Machine-learning estimates, not calculations

At the ML-predicted r2SCAN+rVV10 level, Pt3Sn(111) on GeO2(100) (rutile structure) (remark: this method failed a lab check: a work of adhesion's change between two substrates) shows an ideal work of separation (W_sep) of 0.54 J/m^2.
According to ML-predicted r2SCAN+rVV10, Mo-terminated rhombohedral MoB2-structured MoB₂(0001) covered by Pt₃Sn(111) (remark: this method has passed no lab check, and failed one on pairs that react) has an ideal work of separation (W_sep) of 4.15 J/m^2.
According to ML-predicted r2SCAN+rVV10, hexagonal Sr(101̄0) on top of t-HfO₂(101) (remark: this method failed a lab check: work of separation) has a separation work of 1.02 J/m^2.
According to ML-predicted r2SCAN+rVV10, scheelite-structured CaWO₄(001) covered by CuAu(101) (remark: this method failed a lab check: a work of adhesion's change between two substrates) has an ideal work of separation (W_sep) of 0.43 J/m^2.
According to ML-predicted r2SCAN+rVV10, orthorhombic BaPd(010) on top of cubic YIr₂(111) has a separation work of 2.1 J/m^2.
According to ML-predicted r2SCAN+rVV10, trigonal HfS₂(0001) on top of cubic Cs₂GeF₆(111) has a separation work of 0.19 J/m^2.
According to ML-predicted r2SCAN+rVV10, Cu3Au-type VIr₃(110) on top of orthorhombic Y₃Ge₅(010) has a separation work of 3.74 J/m^2.
According to ML-predicted r2SCAN+rVV10, fcc Cu(111) on top of cubic FeRh(110) has a separation work of 3.59 J/m^2.
At the ML-predicted r2SCAN+rVV10 level, monoclinic SrAl₄O₇(100) on top of orthorhombic BaI₂(001) shows a separation work of 0.8 J/m^2.
At the ML-predicted r2SCAN+rVV10 level, monoclinic TaSb₂(101̄) on top of wurtzite-stannite Cu₂CdSiS₄(010) (remark: this method failed a lab check: work of separation) shows a separation work of 0.4 J/m^2.
At the ML-predicted r2SCAN+rVV10 level, orthorhombic Zn₂SnO₄(010) [spinel (110)] on top of tetragonal FeGa₃(101) shows a separation work of 2.9 J/m^2.
According to ML-predicted r2SCAN+rVV10, face-centered cubic Pd(111) on top of hexagonal Ti(101̄1) has a separation work of 5.51 J/m^2.
According to ML-predicted r2SCAN+rVV10, orthorhombic CdP₂(100) on top of cubic CuBr(110) has a separation work of 0.71 J/m^2.
According to ML-predicted r2SCAN+rVV10, monoclinic Pt₆Si₅(001) on top of orthorhombic Cd₂GeAs₄(100) (remark: this method failed a lab check: work of separation) has a separation work of 1.74 J/m^2.
At the ML-predicted r2SCAN+rVV10 level, B1 HoS(100) on top of tetragonal BiOI(001) (remark: this method failed a lab check: work of separation) shows a separation work of 0.9 J/m^2.
According to ML-predicted r2SCAN+rVV10, tetragonal YB₄(100) on top of face-centered cubic Rh(111) has a separation work of 3.56 J/m^2.
At the ML-predicted r2SCAN+rVV10 level, tetragonal Ti₂N(110) on top of hexagonal ZrB₂(0001) shows a separation work of 6.19 J/m^2.
According to ML-predicted r2SCAN+rVV10, cubic ThN(100) on top of tetragonal MnIr(112) has a separation work of 2.84 J/m^2.
At the ML-predicted r2SCAN+rVV10 level, tetragonal NbAs(001) on top of CsCl-type TiTc(100) shows a separation work of 4.89 J/m^2.
According to ML-predicted r2SCAN+rVV10, I4/mcm Ta2Si(112) on R-3 NiTiO3(0001) (remark: this method failed a lab check: work of separation) has a separation work of 2.75 J/m^2.
According to ML-predicted r2SCAN+rVV10, full-Heusler Co₂FeAl(111) on top of cubic K₂PdCl₆(111) (remark: this method failed a lab check: work of separation) has a separation work of 1.69 J/m^2.
At the ML-predicted r2SCAN+rVV10 level, P63/mmc Ti2AlN(0001) on P-1 Ca2V2O7(001) (remark: this method failed a lab check: work of separation) shows a separation work of 2.83 J/m^2.
According to ML-predicted r2SCAN+rVV10, TiSi₂(001) [Cmcm] on top of marcasite-type OsSb₂(101) (remark: this method failed a lab check: work of separation) has a separation work of 2.19 J/m^2.
At the ML-predicted r2SCAN+rVV10 level, B-terminated aluminium diboride-structured NbB₂(0001) covered by Al₃Sc(111) (remark: this method has passed no lab check, and failed one on pairs that react) shows an ideal work of separation (W_sep) of 3.11 J/m^2.
According to ML-predicted r2SCAN+rVV10, P42/nmc HfO2(100) on P-3m1 La2O2Se(0001) has a separation work of 2.01 J/m^2.
According to ML-predicted r2SCAN+rVV10, R-3m Ba2PCl(01-12) on F-43m CuBr(111)A has a separation work of 0.49 J/m^2.
According to ML-predicted r2SCAN+rVV10, cubic Cs₂SnCl₆(100) on top of scheelite-type CaZnF₄(001) has a separation work of 0.23 J/m^2.
According to ML-predicted r2SCAN+rVV10, cubic TaC(100) on top of wurtzite CuI(112̄0) (remark: this method failed a lab check: work of separation) has a separation work of 0.93 J/m^2.
According to ML-predicted r2SCAN+rVV10, tetragonal TiH₂(101) on top of tetragonal Mo₅Ge₃(101) has a separation work of 2.92 J/m^2.
At the ML-predicted r2SCAN+rVV10 level, anti-CdI2-structured Ta₂C(011̄1) covered by Pt(001) (remark: this method has passed no lab check, and failed one on pairs that react) shows an ideal work of separation (W_sep) of 5.06 J/m^2.
At the ML-predicted r2SCAN+rVV10 level, hexagonal HfB₂(101̄1) on top of C54 RuAl₂(001) (remark: this method failed a lab check: work of separation) shows a separation work of 3.19 J/m^2.
At the ML-predicted r2SCAN+rVV10 level, P4/nmm Ta2Se(001) on R-3c AlF3(10-14) (remark: this method failed a lab check: work of separation) shows a separation work of 0.34 J/m^2.